Estimates, from a fitted model

ML-estimated energy gap [electron volts]
Fe6 Ge6 H12 O24 (R-3) | 3.00
thulium(III) telluride | 1.09
Zn3HoB3O9 | 4.28
Ca0.8Mn0.2Nb3O6 | 0.47
Cs2 I6 Se1 | 1.30
Bi0.25Sb1.75Te3 | 0.21
Bi2 Cl9 I1 | 2.33
K4SeS | 2.03